Learned estimates of DFT results for real and hypothetical materials (not simulated directly).

compound; functional; remark; metal gate effective work function [eV]
crystalline Nb3OsN4/amorphous HfSiO4 interface, interfacial oxygen 2 nm⁻²; ML-DFT-r2SCAN; "a learned potential made the glass; this method failed a lab check"; 4.71
Sr3Ba/amorphous HfO2 interface; ML-DFT-r2SCAN; "a learned potential made the glass; this method failed a lab check"; 3.23